ML-r²SCAN+rVV10 gives Zn0.41In0.36Ga0.23O1.295 glass (remark: a learned potential made the glass) a Young's modulus of 101 GPa.
ML-DFT-r2SCAN gives In2Fe3Rh2B4 (Fmmm, no. 69) a formation energy of -0.2 eV per atom.
ML-DFT-r2SCAN predicts that La6Ga5In (Cmmm, no. 65) has a formation energy of -0.6 eV per atom.
ML-DFT-r2SCAN gives the Pd2B/InAs(110) interface an interface energy of 0.5 J/m².
ML-r²SCAN+rVV10 predicts that amorphous La40Co35Al25 oxide (remark: a learned potential made the glass) has a formation energy of -3.0 eV/atom.
ML-r²SCAN+U gives a neutral Ba vacancy defect in BaLaMgWO5N (P1, no. 1) (barium chemical potential at its upper limit) a formation energy of 8.2 eV.
ML-r²SCAN+rVV10 with HSE06 band edges gives cubic CsCl(110) on top of tetragonal Y2Ge2O7(001) a valence offset (film less substrate) of 0.5 eV.
ML-DFT-r2SCAN predicts that Li3YSc2Se6 (C2/m) has an electronic permittivity of 6.6.